ML-r2SCAN gives Ba/Mo site exchange in Ba2MoO4 in I4/mmm (charge: 0) an energy cost of swapping two nearby atoms of 6.31 eV.

ML-r2SCAN gives Sr/P site exchange in Sr2P2O7 (strontium diphosphate) in Cmcm (charge: 0) an energy cost of swapping two nearby atoms of 6.45 eV.